compound  space group  theory  predicted least direct gap [eV]
BiMgCoO5  P21/c  ML-r2SCAN+U  1.3